Rough figures, taken from calculations and perturbed at random

Task: estimate the approximate hybrid DFT (HSE06) result for a Be vacancy defect complexed with a Li dopant on a Be site in wurtzite BeO (P63mc, #186) (remark: Li_Be–v_Be can rearrange into a lower defect).
Answer: Eb (Li(Be)^{-} + Vac(Be)^{+} → (Li(Be)-Vac(Be))^{0}, positive means attraction) 0.75 eV

Task: estimate the approximate hybrid DFT (HSE06) result for a Ti dopant on a Si site complexed with an Al dopant on a Si site in 4H-SiC.
Answer: Eb (Al(Si)^{-} + Ti(Si)^{0} → (Al(Si)-Ti(Si))^{-}, positive means attraction) 0.19 eV

Q: What does approximate hybrid DFT (HSE06) give for substitutional In complexed with substitutional In in diamond-cubic Ge?
A: The Eb (neutral pair from neutral constituents, positive means attraction) is 0.29 eV.

Task: estimate the approximate hybrid DFT (HSE06) result for a F interstitial defect complexed with a Ge dopant on a Ga site in wurtzite GaN (remark: F_i can rearrange into a lower defect).
Answer: Eb (Ge(Ga)^{+} + F(i)^{-} → (Ge(Ga)-F(i))^{0}, positive means attraction) 0.32 eV

Q: What does approximate hybrid DFT (HSE06) give for an Al vacancy defect complexed with a C dopant on a N site in wurtzite AlN (P63mc, #186) (remark: C_N–v_Al can rearrange into a lower defect; v_Al can rearrange into a lower defect)?
A: The Eb (C(N)^{-} + Vac(Al)^{2-} → (C(N)-Vac(Al))^{3-}, positive means attraction) is -0.57 eV.

Q: What does approximate hybrid DFT (HSE06) give for a Si dopant on a Hf site complexed with a Nb dopant on a Hf site in baddeleyite-type HfO2?
A: The Eb (Nb(Hf)^{+} + Si(Hf)^{+} → (Nb(Hf)-Si(Hf))^{2+}, positive means attraction) is -0.09 eV.

Task: estimate the approximate hybrid DFT (HSE06) result for a C interstitial defect complexed with substitutional Ge in diamond cubic Si.
Answer: Eb (Ge(Si)^{0} + C(i)^{0} → (Ge(Si)-C(i))^{0}, positive means attraction) 0.17 eV

Q: What does approximate hybrid DFT (HSE06) give for an O vacancy defect complexed with a Li dopant on a Zn site in monoclinic InGaZnO4 (P2/m, #10) (ordered alloy structure)?
A: The Eb (neutral pair from neutral constituents, positive means attraction) is 2.45 eV.

Q: What does approximate hybrid DFT (HSE06) give for an O vacancy defect complexed with a C dopant on an O site in monoclinic ZrO2?
A: The Eb (Fermi level in the middle of the gap, positive means attraction) is -0.09 eV.

Q: What does approximate hybrid DFT (HSE06) give for a Hf dopant on an Al site complexed with a Hf dopant on an Al site in rhombohedral LaAlO3 (R-3c, #167) (remark: the host may rearrange around Hf_Al–Hf_Al(0))?
A: The Eb (Fermi level at the conduction band minimum, positive means attraction) is 0.48 eV.

Task: estimate the approximate hybrid DFT (HSE06) result for a H interstitial defect complexed with a C dopant on a S site in molybdenite (MoS2) (P63/mmc, #194).
Answer: Eb (Fermi level at the conduction band minimum, positive means attraction) 3.04 eV

Task: estimate the approximate hybrid DFT (HSE06) result for Mg on Ti's site next to Nb on Ti's site in rutile TiO2 (P42/mnm) (remark: sensitive to the host's soft mode; the host may rearrange around Mg_Ti–Nb_Ti(+1)).
Answer: Eb (Mg(Ti)^{0} + Nb(Ti)^{+} → (Mg(Ti)-Nb(Ti))^{+}, positive means attraction) 0.11 eV

Task: estimate the approximate hybrid DFT (HSE06) result for a Li interstitial defect complexed with a S dopant on an O site in low quartz (SiO2) (remark: the host may rearrange around S_O–Li_i(0)).
Answer: Eb (neutral pair from neutral constituents, positive means attraction) 0.13 eV

Task: estimate the approximate hybrid DFT (HSE06) result for substitutional Sn complexed with substitutional S in cubic diamond (C) (remark: S_C–Sn_C(0) has rearranged away from the named sites; the host may rearrange around S_C–Sn_C(0); S_C–Sn_C(0) may not be converged).
Answer: Eb (neutral pair from neutral constituents, positive means attraction) 0.13 eV

Task: estimate the approximate hybrid DFT (HSE06) result for B on Si's site next to a vacancy of O in Si2N2O (Cmc21).
Answer: Eb (Fermi level in the middle of the gap, positive means attraction) 0.8 eV

Q: What does approximate hybrid DFT (HSE06) give for F on O's site next to Zn on Al's site in α-Al2O3 (R-3c)?
A: The Eb (F(O)^{-} + Zn(Al)^{-} → (F(O)-Zn(Al))^{2-}, positive means attraction) is 0.69 eV.

Task: estimate the approximate hybrid DFT (HSE06) result for a H interstitial defect complexed with a Si dopant on an As site in zinc-blende GaAs (F-43m, #216).
Answer: Eb (neutral pair from neutral constituents, positive means attraction) 2.64 eV

Task: estimate the approximate hybrid DFT (HSE06) result for Al on Zr's site next to Si on Hf's site in HfZrO4 (Pc) (an ordered alloy) (remark: some electrons of Al_Zr–Si_Hf(-2) may be the host's own).
Answer: Eb (Al(Zr)^{-} + Si(Hf)^{-} → (Al(Zr)-Si(Hf))^{2-}, positive means attraction) 0.15 eV

Task: estimate the approximate hybrid DFT (HSE06) result for an O vacancy defect complexed with a Zr dopant on an In site in bixbyite In2O3 (Ia-3, #206).
Answer: Eb (Fermi level at the host's own trapped hole's level, positive means attraction) -1.22 eV

Task: estimate the approximate hybrid DFT (HSE06) result for P on In's site next to Zn on In's site in zinc-blende InP (F-43m).
Answer: Eb (P(In)^{+} + Zn(In)^{-} → (P(In)-Zn(In))^{0}, positive means attraction) 0.62 eV

Q: What does approximate hybrid DFT (HSE06) give for a Si antisite on the N site complexed with an Al dopant on a Si site in β-Si3N4?
A: The Eb (Fermi level at the conduction band minimum, positive means attraction) is -0.68 eV.

Task: estimate the approximate hybrid DFT (HSE06) result for N on O's site next to Sb on Sn's site in rutile SnO2 (P42/mnm).
Answer: Eb (neutral pair from neutral constituents, positive means attraction) 1.52 eV

Q: What does approximate hybrid DFT (HSE06) give for a H interstitial defect complexed with a Na dopant on a Zn site in zinc-blende ZnS?
A: The Eb (Fermi level in the middle of the gap, positive means attraction) is 1.1 eV.

Q: What does approximate hybrid DFT (HSE06) give for B on Mg's site next to Sc on Mg's site in MgO (Fm-3m)?
A: The Eb (B(Mg)^{-} + Sc(Mg)^{0} → (B(Mg)-Sc(Mg))^{-}, positive means attraction) is 1.6 eV.

Q: What does approximate hybrid DFT (HSE06) give for Sn on Ga's site next to Sn on Ga's site in beta-Ga2O3 (C2/m)?
A: The Eb (Sn(Ga)^{+} + Sn(Ga)^{+} → (Sn(Ga)-Sn(Ga))^{2+}, positive means attraction) is -0.72 eV.

Q: What does approximate hybrid DFT (HSE06) give for N on O's site next to interstitial H in alpha-quartz GeO2 (P3121) (remark: the host may rearrange around N_O(+2))?
A: The Eb (Fermi level at the host's own trapped hole's level, positive means attraction) is -1.52 eV.

Task: estimate the approximate hybrid DFT (HSE06) result for Al on Zn's site next to a vacancy of O in wurtzite ZnO (P63mc).
Answer: Eb (Al(Zn)^{+} + Vac(O)^{0} → (Al(Zn)-Vac(O))^{+}, positive means attraction) -0.77 eV

Task: estimate the approximate hybrid DFT (HSE06) result for Be on B's site next to interstitial H in cubic BAs (F-43m).
Answer: Eb (Be(B)^{-} + H(i)^{+} → (Be(B)-H(i))^{0}, positive means attraction) 1.08 eV